These notes report only estimates from a machine-learned model of what the named methods would give, not calculations or measurements. Some random noise has been added.

This section concerns a La–Pd defect pair (La_{Si}–Pd_{Ge}) in zinc-blende SiGe (an ordered alloy), whose association energy (neutral pair from neutral constituents, energy cost of separating the pair) in ML-estimated hybrid DFT (HSE06) is 2.20 eV.
System: interstitial B next to interstitial C in diamond-cubic Ge (Fd-3m); functional: ML-estimated hybrid DFT (HSE06); binding energy (positive if they attract) (between neutral defects): 3.2 eV.
In the ML-estimated hybrid DFT (HSE06) description of the dopant-decorated vacancy Ga2V in diamond cubic Si (Fd-3m) with an extra Ni atom between lattice sites attached (remark: all defects neutral), the stepwise interstitial binding energy is about 2.0 eV.
This section concerns the interface between ruthenium aluminide (110) and strontium hafnate (001) (orthorhombic perovskite type) containing a sheet density of 7.4e14 S atoms per cm² (remark: not checked against measurements), whose work of separation (relaxed, with the impurity staying on whichever surface gives the lower energy) in ML-estimated DFT (r2SCAN) is 0.24 J m-2.
In ML-estimated hybrid DFT (HSE06), the binding energy Eb (positive means attraction) for neutral defects associated with an aluminum vacancy adjacent to the copper interstitial in θ-aluminum(III) oxide (C2/m, monoclinic) is 9.3 eV.
Note on the tantalum(110)/scandium oxide (110) (bixbyite type) stack with Cl impurities at 5.9e14 cm⁻² between the layers (remark: this method failed a lab check: a work of adhesion's change between two substrates): work of adhesion (energy per area to part the interface into relaxed surfaces, leaving the impurity where the energy is lower) with ML-estimated r2SCAN+rVV10 is 0.4 J m-2.
The predicted binding energy (energy released on pairing) for neutral pair from neutral constituents for the Cu-Bi pair (Cu_{i}–Bi_{S}) in 2H-MoS2, using ML-estimated hybrid DFT (HSE06), is about 1.3 eV.
